Q: What does ML-r²SCAN+rVV10 give for Ba3OTe2 (Pnma)?
A: The hole mass is 1.19 m_e.

Q: What does ML-r²SCAN+rVV10 give for non-crystalline SiO2-Al2O3 (molar ratio 95.8:4.2) (remark: a learned potential made the glass)?
A: The density is 2.24 g/cm³.

Task: estimate the ML-r²SCAN+rVV10 result for KBeAlCl4 (P2_1/m, No. 11).
Answer: mean electron effective mass 1.00 electron masses

Q: What does ML-r²SCAN give for neutral V_Ag in CaAg6SnSe8 (P1, No. 1) (Ag-rich conditions)?
A: The formation energy is 0.67 eV.

Q: What does ML-r²SCAN give for Y2ZrGa4Ge3 (P-4m2)?
A: The formation energy is -0.51 eV per atom.

Q: What does ML-HSE06 + SOC give for the interface of GaSb0.375As0.625 with Al0.5625Ga0.4375As0.125Sb0.875 grown on In0.125Al0.875Sb(001) (remark: this method failed a lab check)?
A: The electron barrier from the first layer into the second is 0.96 eV.

Task: estimate the ML-r²SCAN with HSE06's shift result for non-crystalline Al2O3-In2O3-Nb2O5 (molar ratio 53:36:11) (remark: a learned potential made the glass; this method failed a lab check).
Answer: estimated Tauc gap 3.94 eV

Task: estimate the ML-r²SCAN result for GdHfSbO6 (P312, No. 149).
Answer: mean lattice thermal conductivity with one isotope of each element at 300 K by the Boltzmann equation in r2SCAN 8.2 W/(m K)

Task: estimate the ML-HSE06 result for S on N's site in C5H12ClNO2 (P21) (remark: further charges may be stable).
Answer: transition level above valence band (0/-1) 4.39 eV

Task: estimate the ML-r²SCAN+rVV10 result for C14H14IMnO6 (P21).
Answer: formation energy -0.36 eV per atom

Q: What does ML-r²SCAN+rVV10 with HSE06 band edges give for PtF4(010) on top of BeSe(100)?
A: The valence offset (film less substrate) is -1.34 eV.

Task: estimate the ML-r²SCAN result for Cs3YBi2 (Ibam, No. 72).
Answer: electronic permittivity by r2SCAN 6.26

Q: What does ML-r²SCAN+rVV10 give for SrCl2 (Fm-3m, No. 225) (remark: without LO-TO splitting)?
A: The highest zone-center phonon frequency is 182 cm⁻¹.

Task: estimate the ML-r²SCAN+rVV10 with HSE06 band edges result for Tl(0001) on Zr-ended SrZrO3(010) (orthorhombic perovskite structure).
Answer: electron barrier 1.75 eV

Q: What does ML-r²SCAN+rVV10 with HSE06 band edges give for AlGa3N4(010) [wurtzite (11-20)] on top of InGaAs2(112) [zincblende (110)]?
A: The valence offset (film less substrate) is -1.72 eV.

Q: What does ML-r²SCAN with HSE06 band edges give for Mo on Te's site in Ra2TeO5 (Pnma) (remark: further charges may be stable)?
A: The transition level above valence band (+1/0) is 0.98 eV.

Task: estimate the ML-r²SCAN result for LaRh6InGe3 (P-6m2, No. 187).
Answer: estimated band gap 0.00 eV

Q: What does ML-HSE06 give for Bi2SbSe4 (I-4, No. 82)?
A: The estimated band gap is 0.00 eV.

Task: estimate the ML-optB86b-vdW result for LaBi2S4I (P3m1, No. 156).
Answer: formation energy -0.96 eV per atom

Task: estimate the ML-r²SCAN result for Y3TaO7 (C222_1, No. 20).
Answer: formation energy -3.70 eV per atom

Task: estimate the ML-RPBE result for Cu5Ni3PbSe14(101) surface (P1, No. 1).
Answer: adsorption energy of H by RPBE 0.05 eV

Task: estimate the ML-r²SCAN result for MgHf2O5(100) surface (P-1, No. 2).
Answer: surface energy 1.13 J/m²

Q: What does ML-r²SCAN give for amorphous Nb70W30 oxynitride with 46% N (remark: a learned potential made the glass)?
A: The static dielectric constant is 25.5.

Task: estimate the ML-r²SCAN+rVV10 result for a film of Re(0001) on ThO2(111) (fluorite structure) (remark: this method failed a lab check).
Answer: work of separation 1.34 J/m²